Within ML-r2SCAN, a neutral Va_Fe center in CaFe2Sn2 (I4/mmm) (Fe-rich) is found to have a defect formation energy of 0.28 eV.
Within ML-r2SCAN, a neutral Va_C center in HfTaC2 (R3m) (C-rich) is found to have a defect formation energy of 0.61 eV.
Within ML-r2SCAN, a neutral Va_S center in CuSnAsS4 (Imma) (S-rich) is found to have a defect formation energy of 1.25 eV.
Within ML-r2SCAN+U, a neutral Va_O center in FeGa(PO4)2 (C2/m) (O-rich) is found to have a defect formation energy of 4.13 eV.